Machine-learning estimates for possibly hypothetical materials:

We ran ML-r2SCAN with HSE06 band edges on a Zr-for-Nd substitution in NdAsO4 (#141) (remark: further charges may be stable; 4f levels left out) and found that its transition level above valence band (+1/0) is 4.63 eV.
When amorphous SiO2/HfO2 with an oxide layer of 75% Th and 25% Sc is calculated with ML-r²SCAN (remark: a learned potential made the glass; this method failed a lab check; the HfO2 is largely crystalline), the threshold shift is -0.336 V.
When Ba2NaAl2AgHg7 (#156) is calculated with ML-r²SCAN, the estimated band gap is 0.00 eV.
We ran ML-r²SCAN on TlScSe2 (#194) and found that its estimated band gap is 0.78 eV.
When MgAl2GeP4 (#121) is calculated with ML-r²SCAN, the mean electron effective mass is 0.42 electron masses.
When Fr4RbBr5 (#71) is calculated with ML-r2SCAN+rVV10, the hole mass is 3.3 m_e.
When Ta7Ga72Ge (#182) is calculated with ML-r²SCAN, the estimated band gap is 0.00 eV.
We ran ML-r2SCAN+rVV10 on a film of Gd3GaO6 (110) (Cmc21) on WO3 (001) (P4/nmm) (remark: this method failed a lab check) and found that its work of separation is 0.80 J/m².
We ran ML-r2SCAN+rVV10 on a-(In2O3)0.552(Ga2O3)0.172(MgO)0.172(ZnO)0.103 (remark: a learned potential made the glass) and found that its Young's modulus is 110 GPa.
When Fe2RuNi3 (#6) is calculated with ML-r²SCAN, the shear modulus is 86 GPa.
We ran ML-r²SCAN on BP (110) covered by ErS and found that its interface energy is 1.12 J/m².
We ran ML-r²SCAN on the Ir host with Br solute at T = 600 K and found that its free energy of segregation to grain boundaries is -1.80 eV.